# Approximate values from a learned model

With ML-DFT (r2SCAN), we obtain for N₄Sr₄Y in No. 11 a B_0 of 61 GPa.